Read every value below as a machine-learned estimate of what the stated method would give, not as a calculation or measurement. Some random noise has been added.

The ML-estimated HSE06 hybrid DFT functional places the binding energy of the complex (energy released on pairing) for neutral defects for the Nb_{i}–Hf_{i} pair in α-germanium at about 1.7 eV.
For the cumulative binding energy for a complex of one vacancy and three Be and one C on adjoining lattice sites in diamond-cubic germanium (remark: all defects neutral), the ML-estimated HSE06 hybrid DFT value is 1.9 eV.
Method: ML-estimated HSE06 hybrid DFT; property: binding energy (positive if they attract) (between neutral defects); structure: Br_O–Sr_Be in wurtzite beryllia (P6₃mc, #186); value: about -0.3 eV.
Question: For the (Bi_Ge–Ca_Ge) defect complex in germanium, what is the Eb for neutral pair from neutral constituents (energy released on pairing) in ML-estimated HSE06 hybrid DFT? Answer: about 2.0 eV.
Q: What is the ML-estimated HSE06 hybrid DFT pair binding energy (positive means attraction) for neutral defects for F on Ge's site next to Sr on Ge's site in diamond-cubic Ge (Fd-3m)? A: 3.5 eV.
If ML-estimated r2SCAN meta-GGA is used for the interface between CuAu(101) and TaSi2(11-21) containing 9.6 atoms of P per square nanometre (remark: not checked against measurements), the resulting interfacial work of separation is 0.7 J/m2.
For reference, the ML-estimated HSE06 hybrid DFT complex binding energy for neutral pair from neutral constituents (positive = bound) for S$_\text{Ge}$-Ta$_\text{i}$ in germanium (Ge) is 2.34 eV.
ML-estimated r2SCAN meta-GGA relaxed film-substrate work of separation for the W(110)/PtCoO2(11-20) interface with 2.6 atoms of B per square nanometre (remark: not checked against measurements): 3.66 J/m2.
Modelling an overlayer of Mg(0001) on TiN(001) with 11.2 atoms of F per square nanometre at the buried interface (remark: not checked against measurements) with ML-estimated r2SCAN meta-GGA, one finds that the work of separation (relaxed, with the impurity staying on whichever surface gives the lower energy) is 0.5 J/m2.
For the Nb5Si3 (relaxed from COD 1528784)/SiGe(100) interface with a single Pt interstitial (remark: an idealized interface), the interface segregation energy expected from ML-estimated r2SCAN meta-GGA is -1.73 eV.
Our ML-estimated HSE06 hybrid DFT estimate of the binding energy (positive if they attract) (between neutral defects) for vanadium on the zirconium site neighboring gallium on the zirconium site in monoclinic ZrO2 is 4.17 eV.
